Machine-learning estimates (not calculations).

With ML-r2SCAN meta-GGA, we obtain for Pt2CdGd2Na2O9 (space group #12) a formation enthalpy of -1.96 eV atom⁻¹.

With ML-r2SCAN+U, we obtain for ZrWO4 (space group Cmmm) a formation enthalpy of -2.84 eV atom⁻¹.